Surrogate-model predictions

When a film of LuPd(100) [Pm-3m] on InSe(0001) [P-6m2] is calculated with ML-estimated r2SCAN+rVV10 (remark: this method failed a lab check: work of separation), the interfacial work of separation is 2.26 J/m2.

We ran ML-estimated r2SCAN+rVV10 on a film of Pt3Si(110) [C2/m] on TaIr3(111) [Pm-3m] and found that its interfacial work of separation is 4.82 J/m2.

When Pnnm PtGe2(110) on Pm-3m YZn(111) is calculated with ML-estimated r2SCAN+rVV10, the interfacial work of separation is 3.07 J/m2.

We ran ML-estimated r2SCAN+rVV10 on a film of Zr3Te(100) [I-4] on Fe4N(100) [Pm-3m] and found that its interfacial work of separation is 3.32 J/m2.

We ran ML-estimated r2SCAN+rVV10 on F-43m CuI(110) on P21/c As2Se3(010) and found that its interfacial work of separation is 0.33 J/m2.

We ran ML-estimated r2SCAN+rVV10 on Pm-3m Ba3SnO(111) on Fm-3m Ir(111) and found that its interfacial work of separation is 2.83 J/m2.

We ran ML-estimated r2SCAN+rVV10 on a film of Na(110) [Im-3m] on LaScO3(100) [Pnma] (remark: this method failed a lab check: work of separation) and found that its interfacial work of separation is 0.68 J/m2.

When a film of Fe(110) [Im-3m] on AgCu2PS4(110) [Pmn21] is calculated with ML-estimated r2SCAN+rVV10 (remark: this method failed a lab check: work of separation), the interfacial work of separation is 2.16 J/m2.

When a film of Mn2Au(103) [I4/mmm] on Nd2O3(0001) [P-3m1] is calculated with ML-estimated r2SCAN+rVV10 (remark: this method failed a lab check: work of separation), the interfacial work of separation is 1.32 J/m2.

When a film of ZnS(110) [F-43m] on Te2O5(001) [P21] is calculated with ML-estimated r2SCAN+rVV10, the interfacial work of separation is 0.81 J/m2.

When a film of FeS2(100) [Pa-3] on KF(100) [Fm-3m] is calculated with ML-estimated r2SCAN+rVV10, the interfacial work of separation is 0.35 J/m2.

When Fm-3m Co(100) on Pmmn Cu3Al(001) is calculated with ML-estimated r2SCAN+rVV10, the interfacial work of separation is 3.69 J/m2.